Calculated results with some random noise added

A nearest-neighbor pair of silicon replacing a hafnium atom and a Si_Hf substitution in polar orthorhombic HfO2 was studied in approximate HSE06, where its 0/-2 ionization level above the VBM equals 4.36 eV. A vacancy on the oxygen site in zircon, ZrSiO4 was studied in approximate HSE06, where its (+2/0) level measured from the valence band maximum equals 3.45 eV. Within approximate HSE06, In at a site normally held by Ga next to Ga on the As sublattice in zinc-blende GaAs (space group F-43m) is found to have a ε(+1/0) referenced to the valence band edge of -0.22 eV. A complex of a S_Ge substitution and Sb on the Ge site in germanium was studied in approximate HSE06 (remark: at or just beyond a band edge in HSE06), where its transition level above valence band (+1/-1) equals 0.4 eV.